ML-r²SCAN predicts that the Ce2ThO6 (110) surface in Immm has a surface energy of 0.93 J/m2.
ML-r²SCAN, from the Fermi surface predicts that Zr12Mn2FeTe9As4 in Cmmm has a mean plasma frequency of 1.81 eV.
ML-r²SCAN gives the LaY4Mg (103) surface in P4/mmm a surface energy of 0.94 J/m2.
ML-r²SCAN predicts that CaPdLi in P-62m has a phonon-limited resistivity at 300 K of 15.4 μΩ cm.
ML-r²SCAN predicts that melt-quenched amorphous Al0.37Sr0.32Si0.31Ox (remark: a learned potential made the glass) has a formation energy of -3.16 eV/atom.
ML-r²SCAN with HSE06 band edges gives antisite Ba on the F sublattice (BaF) in Tl2Ba2Bi2Mg11F34 in P-1 (Δμ at the growth limit of lowest defect ΔHf) (remark: further charges may be stable) a formation energy with Fermi level in mid gap of 4.40 eV.
ML-r²SCAN predicts that Gd2IrAl3 in P63/mmc has a bulk modulus of 109 GPa.
ML-r²SCAN+rVV10 with HSE06 band edges predicts that AgLaOS(001)/In2O3(110) has a valence offset (film less substrate) of 1.57 eV.
ML-HSE predicts that Mg7Hg2O9 in Cmmm has an estimated band gap of 1.94 eV.
ML-r²SCAN+rVV10 gives melt-quenched amorphous PbWOx (Pb:W = 76:24) (remark: a learned potential made the glass) a Young's modulus of 30.3 GPa.
ML-HSE predicts that Bi on Pb's site in CaTiPbO5 in C2/c (remark: further charges may be stable) has a transition level above valence band (+1/0) of 2.28 eV.
ML-HSE gives amorphous As49Ta26Al25 oxynitride with 38% N (remark: a learned potential made the glass) an estimated gap with tail states of 3.24 eV.
ML-r²SCAN+rVV10 with HSE06 band edges predicts that a Co(0001)/andalusite-type Al2SiO5(101) stack has an electron barrier of 2.93 eV.
ML-r²SCAN+rVV10 predicts that ordered BaTe0.5S1.5 in Pnma has an energy of formation of -1.61 eV/atom.
ML-HSE06 with spin–orbit coupling gives the InxAl1−xP (x = 0.0625)/In0.125Ga0.875As0.6875P0.3125 interface on a (001) GaP substrate (remark: this method failed a lab check) an electron barrier from the first layer into the second of 0.47 eV.
ML-r²SCAN gives ordered Ga0.2Al0.8P in Cmc21 a bulk modulus of 89 GPa.